These notes report only estimates from a machine-learned model of what the named methods would give, not calculations or measurements. Some random noise has been added.

When Br occupying one Si site and interstitial Ru on neighbouring sites in SiGe (F-43m) (remark: all defects neutral) is treated with surrogate HSE06, the pair binding energy is 1.86 eV.
The pair binding strength (energy by which the neutral pair lies below its separate neutral constituents) for a pair of adjacent defects in Ge (Fd-3m) comprising the Ru_Ge substitutional defect and S at an interstitial site, according to surrogate HSE06, is 1.1 eV.
Estimated defect-pair binding energy (all species neutral, positive for attraction) for Pt at a site normally held by Si immediately neighbouring Ni substituting for Si in silicon (surrogate HSE06): 0.2 eV.
The surrogate HSE06 prediction for the interstitial trapping energy of a single Al interstitial held at a vacancy decorated with two Si on adjacent substitutional sites in germanium (remark: all defects neutral) is 6.1 eV.
